Surrogate-model predictions

Formula & Theory & Remark & Work of separation W_sep [J/m²] \\
\hline
HoTl(110) on a Ti5Te4(110) substrate & ML-estimated r2SCAN+rVV10 & - & 1.2 \\
NiSi2(110) on a PdS(110) substrate & ML-estimated r2SCAN+rVV10 & this method failed a lab check: work of separation & 1.5 \\
Ce(111)/ZnGa2O4(001) & ML-estimated r2SCAN+rVV10 & this method failed a lab check: a work of adhesion's change between two substrates & 2.05 \\
Ca(111)/OsB2(110) & ML-estimated r2SCAN+rVV10 & this method has passed no lab check, and failed one on pairs that react & 2.68 \\
Pt3Si(110) on a SiC2N4(111) substrate & ML-estimated r2SCAN+rVV10 & this method failed a lab check: work of separation & 1.15 \\
NiAl(110)/Sn-terminated Zr2SnC(0001) & ML-estimated r2SCAN+rVV10 & this method has passed no lab check, and failed one on pairs that react & 2.35 \\
LaCu2(10-11) on a TiAl(101) substrate & ML-estimated r2SCAN+rVV10 & - & 2.52 \\
Fm-3m NaF(100) on F-43m YPtSb(100) & ML-estimated r2SCAN+rVV10 & - & 0.51 \\
RuAl(111) on a WSe2(0001) substrate & ML-estimated r2SCAN+rVV10 & this method failed a lab check: work of separation & 1.17 \\
Ac(111) on a Fe3Al2Si4(010) substrate & ML-estimated r2SCAN+rVV10 & - & 2.59 \\
Pm-3n V3Sb(100) on R-3c AlF3(10-14) & ML-estimated r2SCAN+rVV10 & this method failed a lab check: work of separation & 0.8 \\
V2C(111) on a ZrTe3(10-1) substrate & ML-estimated r2SCAN+rVV10 & - & 2.64 \\
ZrH2(112) on a CsPbCl3(110) substrate & ML-estimated r2SCAN+rVV10 & this method failed a lab check: work of separation & 1.03 \\
Sr3As4(010) on a Bi2Te3(0001) substrate & ML-estimated r2SCAN+rVV10 & - & 0.42 \\
Ti3O(10-10) on a ZrNi3(0001) substrate & ML-estimated r2SCAN+rVV10 & - & 3.71 \\
V5Si3(100) on a TeO2(101) substrate & ML-estimated r2SCAN+rVV10 & this method failed a lab check: work of separation & 4.23 \\
P6/mmm LaGa2(10-11) on P-3m1 Ag2BaS2(0001) & ML-estimated r2SCAN+rVV10 & this method failed a lab check: work of separation & 1.36 \\
Tl(0001) on a Ti8C5(0001) substrate & ML-estimated r2SCAN+rVV10 & - & 2.43 \\
MoB2(10-11) on a ScAl3(100) substrate & ML-estimated r2SCAN+rVV10 & - & 3.64 \\
P-3m1 Ti2O(10-10) on R-3c AlF3(01-12) & ML-estimated r2SCAN+rVV10 & this method failed a lab check: work of separation & 1.42 \\
Pm-3m LaSn3(111) on P63/mmc WS2(0001) & ML-estimated r2SCAN+rVV10 & this method failed a lab check: work of separation & 0.48 \\
ScSi(010) on an AgGaTe2(101) substrate & ML-estimated r2SCAN+rVV10 & this method failed a lab check: work of separation & 1.37 \\
Ru2B3(10-10) on an Au(110) substrate & ML-estimated r2SCAN+rVV10 & - & 3.1 \\
Ag(001) on LaInO3(010) (orthorhombic perovskite structure) & ML-estimated r2SCAN+rVV10 & this method failed a lab check: a work of adhesion's change between two substrates & 1.62 \\
Nb2Se(001) on a δ-NbN(100) substrate & ML-estimated r2SCAN+rVV10 & - & 1.36 \\
BaNb7O9(001) on a Ta2C(0001) substrate & ML-estimated r2SCAN+rVV10 & - & 2.07 \\
Cr2AlC(0001) on a Mo3Ga(110) substrate & ML-estimated r2SCAN+rVV10 & - & 5.1 \\
Pb(111)/C-terminated Ti3AlC(111) & ML-estimated r2SCAN+rVV10 & this method has passed no lab check, and failed one on pairs that react & 1.79 \\
Ag(110) on a TiH2(101) substrate & ML-estimated r2SCAN+rVV10 & - & 1.59 \\
Ti5Si3(0001) on a Bi2Ir2O7(111) substrate & ML-estimated r2SCAN+rVV10 & - & 4.32 \\
Rh(001)/LaOBr(001) & ML-estimated r2SCAN+rVV10 & this method failed a lab check: a work of adhesion's change between two substrates & 0.79 \\
Pm-3m BaSnO3(110) on P4/nmm LaOF(100) & ML-estimated r2SCAN+rVV10 & - & 1.78 \\